Machine-learning estimates, not calculations

We ran ML-estimated r2SCAN+rVV10 on monoclinic Nb$_6$C$_5$(110)/orthorhombic ScSi(001) and found that its interfacial work of separation is 2.62 J m⁻².
We ran ML-estimated r2SCAN+rVV10 on Pm-3m LuMg(110) on I41/amd CaCrO4(110) (remark: this method failed a lab check: work of separation) and found that its interfacial work of separation is 2.78 J m⁻².